Q: What does ML-r2SCAN give for the (11-20) surface of TiTa17C9 (space group R3m)?
A: The surface energy per unit area is 3.21 J/m².

Task: estimate the ML-r2SCAN+rVV10 result for the Si(110) (Fd-3m)/CsF(110) (Fm-3m) interface (remark: this method failed a lab check).
Answer: interfacial work of separation 0.74 J/m²

Q: What does an ML model of a learned potential give for amorphous Ge10Sb10Se57S23?
A: The density ρ is 3.91 g/cc.

Task: estimate the ML-r2SCAN result for a LaPd3S2(201) slab (space group Cmmm).
Answer: surface energy per unit area 0.79 J/m²

Q: What does ML-r2SCAN give for the (20-1) surface of Mg2W3Si4 (space group P21/c)?
A: The WF is 4.20 eV.

Task: estimate the ML-r2SCAN result for SSe2Ta7 (space group P4/nmm).
Answer: ħω_p 3.44 eV

Q: What does ML-r2SCAN+rVV10 with HSE06 band edges give for Pnma Na2S5(011) on P63mc CdS(10-10)?
A: The E_v(Na2S5) - E_v(CdS) is 0.40 eV.

Task: estimate the ML-r2SCAN with hybrid band edges result for amorphous Ta0.8Ba0.2O2.2 on 4H-SiC (remark: a learned potential made the glass; this method failed a lab check).
Answer: electron injection barrier 0.36 eV

Task: estimate the ML-r2SCAN+rVV10 result for C2/c BiVO4(010) on Fd-3m Ti2C(100) (remark: this method failed a lab check).
Answer: interfacial work of separation 3.02 J/m²

Q: What does ML-r2SCAN with HSE06 band edges give for Gd vacancy in Gd2Ti2O5S2 (space group I4/mmm) (in the growth that favours it most) (remark: further charges may be stable)?
A: The formation energy (E_F = E_g/2) is 2.37 eV.

Q: What does ML-r2SCAN give for glassy B0.58Al0.42OxNy (N/(N+O) = 0.39) (remark: a learned potential made the glass)?
A: The static relative permittivity is 6.60.

Task: estimate the ML-r2SCAN result for an Ag2GeS2Se(100) slab (space group Cmc21) (from the bulk band edges).
Answer: VBM depth below vacuum 5.60 eV

Task: estimate the ML-r2SCAN+rVV10 result for glassy Hf0.76Al0.15Ba0.09O1.835 (remark: a learned potential made the glass).
Answer: density ρ 8.23 g/cc

Q: What does ML-r2SCAN give for an amorphous SiO2/HfO2 gate stack with 75% Dy–25% Ti oxide dipole layer (remark: a learned potential made the glass; this method failed a lab check; the HfO2 is largely crystalline)?
A: The V_th shift is -0.279 V.

Task: estimate the ML-r2SCAN+rVV10 result for the C(110) (Fd-3m)/NaYS2(0001) (R-3m) interface, coincidence cell 2 (remark: this method failed a lab check).
Answer: interfacial work of separation 0.33 J/m²

Q: What does ML-r2SCAN+rVV10 with HSE06 band edges give for the interface between Sb(0001) and HfSiO4(100)?
A: The Schottky barrier Φ_n is 2.67 eV.

Task: estimate the ML-r2SCAN with HSE06 band edges result for ZrB12 on InGaAs2(110) (remark: this method failed a lab check).
Answer: Schottky barrier Φ_n -0.25 eV

Q: What does ML-r2SCAN give for a CuLa5Zn2(001) slab (space group P4/mmm)?
A: The surface energy per unit area is 0.84 J/m².

Task: estimate the ML-r2SCAN result for amorphous As57Al43 oxide (remark: a learned potential made the glass).
Answer: E_form -2.42 eV atom⁻¹

Q: What does ML-r2SCAN give for Ga2MgScSr (space group I-4m2)?
A: The predicted E_g is 0.00 eV.

Q: What does ML-r2SCAN+rVV10 with HSE06 band edges give for the interface between Tl(0001) and ZrSiO4(101)?
A: The Schottky barrier Φ_n is 2.65 eV.

Task: estimate the ML-r2SCAN result for a neutral arsenic vacancy (VAs) in As2LuTa (space group P63/mmc) (at the As-rich extreme).
Answer: defect formation energy 3.93 eV

Q: What does ML-r2SCAN+rVV10 give for the Pd(110)/single-layer HfSe2 contact?
A: The ideal work of separation (unrelaxed) is 1.41 J/m².

Task: estimate the ML-r2SCAN+rVV10 with HSE06 band edges result for aluminum-site silicon (SiAl) in AlGaSe5Sr2 (space group Cmc21) (optimal growth conditions for forming the defect) (remark: further charges may be stable).
Answer: formation energy (E_F = E_g/2) 0.78 eV

Q: What does ML-r2SCAN give for Rb2Se2TeV (space group P-1)?
A: The bulk elastic modulus is 13.9 GPa.

Task: estimate the ML-r2SCAN+rVV10 result for a neutral selenium vacancy (VSe) in AsInSeZn (space group Pca21) (at the Se-rich extreme).
Answer: defect formation energy 3.26 eV

Q: What does ML-r2SCAN give for Ba2InMnN8Zr3 (space group Cm)?
A: The elastic shear modulus is 58 GPa.

Task: estimate the ML-r2SCAN result for Al2HfNiRh4 (space group P4/mmm).
Answer: E_f -0.90 eV atom⁻¹

Task: estimate the ML-HSE06 with spin–orbit coupling result for GaAs/In0.125Al0.0625Ga0.8125As0.6875Sb0.3125 on a (001) InP substrate (remark: this method failed a lab check).
Answer: E_v(GaAs) - E_v(In0.125Al0.0625Ga0.8125As0.6875Sb0.3125) -0.10 eV

Q: What does ML-r2SCAN+D3 give for glassy Ge8Se92 (remark: a learned potential made the glass)?
A: The E_form is 0.03 eV atom⁻¹.

Q: What does ML-r2SCAN+rVV10 with HSE06 band edges give for monolayer PtS2 on Ru(10-11) (remark: this method failed a lab check)?
A: The Schottky barrier Φ_n is 1.42 eV.

Q: What does ML-r2SCAN give for the (111) surface of BeIn2Se4 (space group Fd-3m)?
A: The VBM depth below vacuum is 5.55 eV.